hexagonal Y3Cu2Au3 [P-62m] by ML-r²SCAN -> interband contribution to ε_2 at 1.25 eV 24
KAgMgF6 [P42nm] by ML-r²SCAN shifted to the HSE06 gap -> α_dir(589 nm) 0 per μm
Ir2SbO6 [C2/m] by ML-r²SCAN+rVV10 -> magnetic moment 0.00 μ_B/atom
orthorhombic ZrAgGa2 [Pnma] by ML-r²SCAN -> cohesive energy including spin-orbit coupling 3.9 eV per atom